A fitted model's guesses for real and hypothetical materials (not first-principles results).

Compound	Theory	Average plasma frequency [eV]
α-Ti2Se	ML-r2SCAN, from the Fermi surface	2.0